Crystal; Symmetry; Functional; Result
Ga10FeGe2Ru6W; Pmc21, No. 26; ML-r2SCAN meta-GGA; interband ε2 (0.5 eV) 32.1
V2CoSn3Mo3Ir3; P4/mmm, No. 123; ML-r2SCAN meta-GGA; lowest plasmon 18.7 eV